Surrogate-model predictions

o-HfO2 in #29, silver at the hafnium position adjacent to arsenic at the hafnium position by ML-predicted hybrid DFT (HSE06) -> E_bind (positive if bound) for Ag_Hf⁰ + As_Hf⁺ → (Ag_Hf-As_Hf)⁺ 0.62 eV